| Crystal | Symmetry | System | Method | Remark | Result |
|---|---|---|---|---|---|
| C12H12N2O5S | P-1 | - | ML-HSE06 | - | predicted band-gap energy 3.15 eV |
| Bi2Te3(0001) slab | P-3 | - | ML-r2SCAN+rVV10 | - | γ_surf 0.13 J/m² |
| Hf3Ta2C4 | P-3m1 | Va(Hf)^× defect, hafnium-rich environment | ML-r2SCAN | - | formation enthalpy 5.39 eV |
| amorphous (Zr0.54Si0.46)O2 | - | - | ML-r2SCAN+rVV10 | a learned potential made the glass | Young's modulus 94 GPa |